TiGe₂(001) on hexagonal CdS(101̄0), lattice match 2 by ML-r²SCAN+rVV10 with HSE06 band edges (remark: this method failed a lab check) => electron injection barrier 0.3 eV
(001) ZnMgTe₂ surface in Pmn2₁, No. 31 by ML-DFT-r2SCAN => ionization energy 5.9 eV